Properties predicted by machine learning for possibly hypothetical materials (not first-principles results).

- cubic LiAu$_{3}$TiTe$_{4}$ [#215]: ML-r2SCAN+rVV10 mean electron effective mass 2.2 m_e
- tetragonal C$_{33}$H$_{20}$ [#82]: ML-r2SCAN+rVV10 mean electron effective mass 4 m_e
- orthorhombic Cs$_{6}$AsPO$_{8}$ [#62]: ML-DFT (r2SCAN) mean electron effective mass 0.5 m_e
- trigonal Ba$_{2}$SrCa$_{3}$Ag$_{6}$As$_{6}$ [#164]: ML-r2SCAN+rVV10 mean electron effective mass 0.15 m_e
- triclinic C$_{12}$H$_{12}$N$_{4}$O$_{2}$As [#2]: ML-r2SCAN+rVV10 mean electron effective mass 6 m_e
- triclinic Na$_{2}$ErTi$_{3}$CoO$_{10}$ [#2]: ML-DFT (r2SCAN) mean electron effective mass 4 m_e
- orthorhombic BaHgSiSe$_{4}$ [#40]: ML-r2SCAN+rVV10 mean electron effective mass 0.5 m_e
- triclinic BaSrPrNbO$_{6}$ [#2]: ML-r2SCAN+rVV10 mean electron effective mass 0.9 m_e
- C3H3NO2S2 [P21/c]: ML-r2SCAN+rVV10 mean electron effective mass 4 m_e
- tetragonal Pd$_{2}$SI$_{2}$ [#141]: ML-r2SCAN+rVV10 mean electron effective mass 0.7 m_e
- InHfSbS5 [P3m1]: ML-r2SCAN+rVV10 mean electron effective mass 0.6 m_e
- monoclinic Lu$_{10}$Te$_{3}$Se$_{2}$S$_{10}$ [#4]: ML-r2SCAN+rVV10 mean electron effective mass 0.6 m_e